Neural-network predictions for known or invented materials (not calculations).

Calculations on amorphous 73.9Ta2O5·26.1ZnO with ML-r2SCAN+rVV10 (remark: a learned potential made the glass) yield a Young's modulus of 93 GPa.

With ML-HSE06, we obtain for ordered CdTe0.25Se0.75 (Pmm2, no. 25) a formation energy of -0.69 eV/atom.

With ML-r2SCAN, we obtain for La15ZrSi16 (Cmm2) a formation energy of -0.79 eV/atom.

Calculations on SrCu4Al2 (Imm2, no. 44) with ML-r2SCAN yield a bulk modulus of 85 GPa.

Calculations on the (101) surface of Nd2O2(SeO4) (C2/c) with ML-r2SCAN+rVV10 yield a surface energy of 0.94 J/m2.

With ML-r2SCAN+rVV10, we obtain for ordered SrCaMgSe1.5S1.5 (P-3m1, no. 164) a hole mass of 0.90 m_e.

With ML-r2SCAN with HSE06 band edges, we obtain for a Sb_Se center in KAsSeS (Cc, no. 9) (remark: further charges may be stable) a transition level above valence band (+1/0) of 0.65 eV.

Calculations on a F_S center in ordered AgInSe0.5S1.5 (C2, no. 5) with ML-HSE06 (remark: further charges may be stable) yield a transition level above valence band (+1/0) of 1.36 eV.

Calculations on ordered Sr4CdTe2.5S2.5 (P42/n, no. 86) with ML-r2SCAN, quasi-harmonic to first order yield a mean linear thermal expansion at 300 K by r2SCAN of 15.0 10⁻⁶/K.

Calculations on a solid solution of tin in silver at a temperature of 900 K with ML-r2SCAN yield a free energy of segregation to grain boundaries of -0.13 eV.

With ML-PBEsol, we obtain for Zr3Si4Ir3Pt6 (Cm, no. 8) a formation energy of -0.96 eV/atom.

With ML-r2SCAN, we obtain for SmNiB3WC2 (C2) a formation energy of -0.39 eV/atom.

With ML-r2SCAN with HSE06 band edges, we obtain for interstitial O in Ba3CaBi2O9 (Immm) (remark: further charges may be stable) a transition level above valence band (0/-1) of 1.65 eV.

Calculations on Er2GaS (Cmcm) with ML-r2SCAN+rVV10 (remark: 4f levels left out) yield a predicted band gap of 0.00 eV.

With ML-r2SCAN+rVV10 with HSE06 band edges, we obtain for cubic Cu3VS4 (100) on top of orthorhombic AlInN2 (010) [wurtzite (10-10)] a valence offset (film less substrate) of 0.12 eV.

With ML-r2SCAN, we obtain for Ni2Al2O5 (R3, no. 146) a bulk modulus of 221 GPa.

Calculations on SiAuAsO6 (C2, no. 5) with ML-r2SCAN+rVV10, without spin-orbit coupling, over all directions yield an electron effective mass of 2.49 m_e.

Calculations on a (0001)-oriented W4Ga2C3 surface (P63/mmc, no. 194) with ML-r2SCAN yield a surface energy of 1.73 J/m2.

With ML-r2SCAN with HSE06 band edges, we obtain for HfW2 on InP(001) (remark: this method failed a lab check) an electron barrier of 0.31 eV.

With ML-r2SCAN, we obtain for Sc4GeBiSe2 (P2/m, no. 10) (remark: without LO-TO splitting) a highest zone-center phonon of 261 cm-1.

Calculations on the 1L-MoS2/amorphous Zr0.9Mg0.1O1.9 interface with ML-r2SCAN with hybrid band edges (remark: a learned potential made the glass; this method failed a lab check) yield an electron barrier of 2.05 eV.

With ML-r2SCAN+rVV10, we obtain for the Y (0001)/1L-PdSe2 junction a unrelaxed work of separation of 5.46 J/m².

With ML-r2SCAN, we obtain for NaNd3O4Cl2 (Amm2, no. 38) an electron effective mass of 0.79 m_e.

Calculations on amorphous SiO2/HfO2 with an oxide layer of 75% Mo and 25% In with ML-r2SCAN (remark: a learned potential made the glass; this method failed a lab check; the HfO2 is largely crystalline) yield a threshold shift of -0.233 V.

Calculations on tetragonal SnO2 (101) on top of rhombohedral RbTmS2 (10-14) with ML-r2SCAN+rVV10 with HSE06 band edges (remark: 4f levels left out) yield a valence offset (film less substrate) of -1.95 eV.

Calculations on a film of CdMg on amorphous SiO2 with ML-r2SCAN (remark: a learned potential made the glass; this method failed a lab check) yield an effective work function of 3.50 eV.

Calculations on Lu3Ti5CuO15 (P1, no. 1) with ML-r2SCAN+U yield a bulk modulus of 145 GPa.

With ML-r2SCAN+rVV10, we obtain for F-43m YPtSb(110) on R-3m Bi2Te3(0001) (remark: this method failed a lab check) a work of separation of 0.82 J/m².

With ML-r2SCAN with HSE06 band edges, we obtain for a V_O center in CuHfSnO5 (Cmc21, no. 36) (remark: further charges may be stable) a transition level above valence band (+1/0) of 2.19 eV.

Calculations on Ba3Rh3V (Cmcm, no. 63) with ML-r2SCAN yield a plasma frequency of 2.08 eV.

With ML-r2SCAN+rVV10 with HSE06 band edges, we obtain for rhombohedral TlSbTe2 (0001) on top of layered hexagonal MgMoN2 (0001) a valence offset (film less substrate) of -0.63 eV.

Calculations on CaSn3Br8 (P3121, no. 152) with ML-r2SCAN+rVV10 yield an electron effective mass of 0.66 m_e.